Within ML-DFT (r2SCAN), Ru₁₅Sr₁₆O₄₈ in P1̄, No. 2 is found to have a bulk modulus K of 172 GPa.

S in Al at 500 K was studied in ML-DFT (r2SCAN), where its Gibbs free energy of grain boundary segregation equals -1.07 eV.

Within ML-r2SCAN+rVV10, bismuth oxybromide monolayer supported on rhodium(111) is found to have an energy per unit area to separate the interface into unrelaxed slabs of 0.60 J/m2.

Within an ML model of a dielectric-dependent hybrid + spin-orbit coupling, Ba0.5Ca0.5TiO3/PbHf0.25Ti0.75O3 on KTaO3(001) (remark: this method failed a lab check) is found to have a valence band lineup (Ba₀.₅Ca₀.₅TiO₃ measured from PbHf₀.₂₅Ti₀.₇₅O₃) of -0.86 eV.

Within ML-DFT (r2SCAN), Sr₃Cu₃P₄O₁₆ in P2₁/c, No. 14 is found to have a conduction-band effective mass of 20.5 m₀.

Within ML-r2SCAN+U, Ru₂MgO₆ in Immm, No. 71 is found to have a formation energy per atom of -1.42 eV atom⁻¹.

C₁₆H₁₄O₂S in P1̄, No. 2 was studied in ML-DFT (r2SCAN), where its mean κ_lat at room temperature with no phonon–isotope scattering (r2SCAN phonon BTE) equals 1.51 W/m-K.

NaFe10Ru12Bi2 in P4/mmm was studied in ML-DFT (r2SCAN), where its shear modulus equals 61 GPa.

Within ML-hybrid DFT (HSE06), GdMgCaPN₄ in Pc, No. 7 is found to have a predicted Eg of 3.61 eV.

Zn on In's site in In3GaAs4 in P-43m (in the growth that favours it most) was studied in ML-r2SCAN+rVV10 with HSE06 band edges (remark: further charges may be stable), where its defect formation energy at mid-gap equals 0.31 eV.

Within an ML model of a dielectric-dependent hybrid + spin-orbit coupling, β-Al0.75In0.25GaO3/β-Al0.5Ga1.5O3 on β-Al1.25Ga0.75O3(001) (remark: this method failed a lab check) is found to have a conduction band lineup (β-Al₀.₅Ga₁.₅O₃ measured from β-Al₀.₇₅In₀.₂₅GaO₃) of 0.03 eV.

Within ML-DFT (r2SCAN), Co₂Mg₂La₃ in C2/m, No. 12 is found to have a bulk modulus K of 37.5 GPa.

Sn₇Pd₄Ca₃ in C2/m, No. 12 was studied in ML-DFT (r2SCAN), where its formation energy per atom equals -0.63 eV atom⁻¹.

Within ML-DFT (r2SCAN), v_Ta× in Ta₃P in I4̄, No. 82 (Ta-rich) is found to have an E_form of 2.23 eV.

Within ML-r2SCAN with hybrid band edges, Al₀.₆Lu₀.₄O₀.₉₁N₀.₃₉ on a 4H-SiC substrate (remark: a learned potential made the glass; this method failed a lab check) is found to have a conduction band lineup (Al₀.₆Lu₀.₄O₀.₉₁N₀.₃₉ measured from 4H-SiC) of 0.35 eV.

sulfur in titanium at 650 K was studied in ML-DFT (r2SCAN), where its Gibbs free energy of grain boundary segregation equals -0.49 eV.